# Approximate values from a learned model for materials that may not exist

Within ML-r²SCAN, Al12SnZn3 (P4/mmm, No. 123) is found to have a mean imaginary part of the interband dielectric function from 800 to 2500 nm of 62.
Within ML-r²SCAN, CoMo4W (P4/mmm, No. 123) is found to have a mean imaginary part of the interband dielectric function from 800 to 2500 nm of 56.
In4V6Y7Ca (Cmmm, No. 65) was studied in ML-r²SCAN, where its mean imaginary part of the interband dielectric function from 800 to 2500 nm equals 27.
Rh2Ni3Zn14MnLa4 (I4/m, No. 87) was studied in ML-r²SCAN, where its mean imaginary part of the interband dielectric function from 800 to 2500 nm equals 45.
Within ML-r²SCAN, Mn2TaN (R3, No. 146) is found to have a mean imaginary part of the interband dielectric function from 800 to 2500 nm of 39.
Within ML-r²SCAN, Y2SrI (P63/mcm, No. 193) is found to have a mean imaginary part of the interband dielectric function from 800 to 2500 nm of 21.
Bi3In3Ti10 (P-62m, No. 189) was studied in ML-r²SCAN, where its mean imaginary part of the interband dielectric function from 800 to 2500 nm equals 33.
Ga6Ru5 (Immm, No. 71) was studied in ML-r²SCAN, where its mean imaginary part of the interband dielectric function from 800 to 2500 nm equals 33.
BaLa2Ca2In2 (R-3m) was studied in ML-r²SCAN, where its mean imaginary part of the interband dielectric function from 800 to 2500 nm equals 27.
Within ML-r²SCAN, RhPdTiSi (I-4m2, No. 119) is found to have a mean imaginary part of the interband dielectric function from 800 to 2500 nm of 31.
Ru2Ga3Nb3Tb2 (Pm-3m, No. 221) was studied in ML-r²SCAN, where its mean imaginary part of the interband dielectric function from 800 to 2500 nm equals 39.
Within ML-r²SCAN, Rh4TiCd3 (R-3m, No. 166) is found to have a mean imaginary part of the interband dielectric function from 800 to 2500 nm of 31.
In10TiCeGe7 (Cmmm, No. 65) was studied in ML-r²SCAN, where its mean imaginary part of the interband dielectric function from 800 to 2500 nm equals 68.
Ni2CoSc2 (Immm, No. 71) was studied in ML-r²SCAN, where its mean imaginary part of the interband dielectric function from 800 to 2500 nm equals 39.
Fe6Ti5Zr (P3, No. 143) was studied in ML-r²SCAN, where its mean imaginary part of the interband dielectric function from 800 to 2500 nm equals 30.
MnSiAgPdPt4 (F-43m, No. 216) was studied in ML-r²SCAN, where its mean imaginary part of the interband dielectric function from 800 to 2500 nm equals 38.
Within ML-r²SCAN, V12Mg16Y (I-43m, No. 217) is found to have a mean imaginary part of the interband dielectric function from 800 to 2500 nm of 41.
Within ML-r²SCAN, Y2Zr5Te (I4/mcm, No. 140) is found to have a mean imaginary part of the interband dielectric function from 800 to 2500 nm of 45.
Within ML-r²SCAN, Sn3Ta3La5 (Pbam, No. 55) is found to have a mean imaginary part of the interband dielectric function from 800 to 2500 nm of 30.
Nb5Sc3 (Fddd, No. 70) was studied in ML-r²SCAN, where its mean imaginary part of the interband dielectric function from 800 to 2500 nm equals 57.
CuGeZnAl (P4mm, No. 99) was studied in ML-r²SCAN, where its mean imaginary part of the interband dielectric function from 800 to 2500 nm equals 44.
RuRh8Y3 (R-3m, No. 166) was studied in ML-r²SCAN, where its mean imaginary part of the interband dielectric function from 800 to 2500 nm equals 63.
Ga3In8Zn2Sc9 (P2/c, No. 13) was studied in ML-r²SCAN, where its mean imaginary part of the interband dielectric function from 800 to 2500 nm equals 41.
MoAg3Se4 (P-43m, No. 215) was studied in ML-r2SCAN+rVV10, where its mean imaginary part of the interband dielectric function from 800 to 2500 nm equals 1.